| Formula | Theory | Remark | Reversible work of separation per unit interface area [J m-2] |
|---|---|---|---|
| bilayer LuOCl | ML-r2SCAN+rVV10 | this method failed a lab check | 0.295 |
| bilayer TaBiS4 | ML-r2SCAN+rVV10 | this method failed a lab check | 0.278 |